Estimates, from a fitted model

compound | ML-estimated Debye temperature [kelvin]
intermetallic LuGa10Os2, 299
intermetallic Y4PdPt3, 223
intermetallic Fe0.5Co0.5Pt, 307
GeSb, 218
Ca2Cu2ZnP2O2, 359
Na3VO4 [P-43m], 429
BZr3F15, 355
Ba0.2K0.8SbO3, 447
K2.03Rb0.97Sb2Au3, 138
Co0.5814Ni0.3876Nb3S6 (cobalt nickel niobium sulfide), 365
SrMn2Ga2, 277
KCdSb (potassium cadmium antimonide) [P4/nmm], 182
YbTlAg4, 176
BaCa2Se2O, 267
Zr2SAl, 393
Mo1.9Nb0.1C (molybdenum niobium carbide), 547
Sc3Ni2H12 (scandium nickel hydride), 592
NaCaAs (sodium calcium arsenide), 328
intermetallic AlPd2V [Fm-3m], 260
Mg4Co7As6 (magnesium cobalt arsenide) [Im-3m], 360
LaCo4P12, 615
TeAs12Os4, 352
Au0.4Ni0.6Te2 (gold nickel telluride), 194
CsTa2O6, 343
Co2Ge2Yb, 309
Ca2CuTe0.3W0.7O6, 445
Tm2Cd4Ge2O11, 353
KTm(MoO4)2, 297
YGeMg, 362
LaCu0.388Ag0.012Te2, 214
W5CoB2 [I4/mcm], 413
Mn2Sb0.98Ge0.02, 226